YAgMnTe3 (Cmcm) by ML-r2SCAN+rVV10 → hole density-of-states effective mass 1.07 m_e
Fm-3m SrS (100) covered by Fm-3m Ir (100) by ML-r2SCAN+rVV10 with HSE06 band edges (remark: this method failed a lab check) → Schottky barrier Φp 2.53 eV
Ca3Se4Zn (#215) by ML-r2SCAN+rVV10 and r2SCAN → ΣI_IR 1694 km/mol
K2NpPbS4 (#10), 300 K by ML-r2SCAN+rVV10 → lattice heat diffusivity 1.13 mm²/s
Y3AgSnSe7 (P63) by ML-DFT-r2SCAN → hole effective mass along the c axis 1.75 m_e
AlPt4ZnZr2 (#123) by ML-DFT-r2SCAN → ρλ along the most favorable axis 9.8 ×10⁻¹⁶ Ω m²
ordered Cd0.5Zn0.5O (#166) by ML-DFT-r2SCAN → energy distance from the lowest conduction band to the next 4.66 eV
Ag2ZnGeTe3S (Cm) by ML-r2SCAN+rVV10 → total magnetic moment per atom 0.000 μB per atom